Rough figures, taken from calculations and perturbed at random

Crystal & Space group & Case & Theory & Result \\
\hline
monoclinic HfO2 & P21/c & La on Hf's site next to Ta on Hf's site & approximate HSE & E$_{bind}$ (energy released on pairing) for n-type limit, E$_F$ = E$_c$ -0.01 eV \\
4H-SiC & - & As–C complex (As$_{Si}$–C$_{i}$) & approximate HSE & E$_{bind}$ (energy released on pairing) for (As$_{Si}$–C$_{i}$)$^{-}$ from As$_{Si}^{+}$ + C$_{i}^{2-}$ 0.99 eV \\